Rough figures, taken from calculations and perturbed at random

## m-zirconium oxide, (Hf_Zr–Ti_Zr) defect complex
approximate HSE06 results
donor level (+/0) above Ev: 1.05 eV

## alpha-quartz silicon dioxide, (F_O–Hᵢ) defect complex
approximate HSE06 results
transition level (2+/0) above Ev: 2.95 eV

## wurtzite aluminum nitride [P6₃mc], (O_N–Nᵢ) defect complex
approximate HSE06 results
remark: the host may rearrange around O_N–N_i(+1)
donor level (+/0) above Ev: 2.15 eV

## zinc-blende ZnSe, (In_Zn–Hᵢ) defect complex
approximate HSE06 results
transition level (2+/0) above Ev: 0.95 eV

## baddeleyite-type hafnium dioxide, (N_O–Sn_Hf) defect complex
approximate HSE06 results
double donor level (2+/+) above Ev: 1.66 eV

## monoclinic gallia, (Fe_Ga–S_O) defect complex
approximate HSE06 results
remark: Fe_Ga–S_O(+5) may not be converged; Fe_Ga–S_O(+4) may not be converged; the host may rearrange around Fe_Ga–S_O(+5)
transition level (5+/4+) above Ev: 1.19 eV

## molybdenite (molybdenum(IV) sulfide) [P6₃/mmc], (F_S–O_S) defect complex
approximate HSE06 results
acceptor level (0/-) above Ev: 1.05 eV

## A-type lanthanum(III) oxide, (Al_La–Oᵢ) defect complex
approximate HSE06 results
transition level (0/2-) above Ev: 1.64 eV

## diamond cubic silicon [Fd-3m], (Zn_Si–Cᵢ) defect complex
approximate HSE06 results
remark: Zn_Si–C_i(+1) can rearrange into a lower defect; Zn_Si–C_i(+1) has rearranged away from the named sites; the host may rearrange around Zn_Si–C_i(+1); Zn_Si–C_i(0) can rearrange into a lower defect; Zn_Si–C_i(0) has rearranged away from the named sites; the host may rearrange around Zn_Si–C_i(0); Zn_Si–C_i can rearrange into a lower defect
donor level (+/0) above Ev: 1.06 eV

## calcium fluoride [Fm-3m], La_Ca defect
approximate HSE06 results
donor level (+/0) above Ev: 9.14 eV

## alpha-aluminium oxide [R-3c], (Cl_O–Ge_Al) defect complex
approximate HSE06 results
acceptor level (0/-) above Ev: 6.55 eV

## 3C-silicon carbide [F-43m], Be_Si defect
approximate HSE06 results
double acceptor level (-/2-) above Ev: 1.33 eV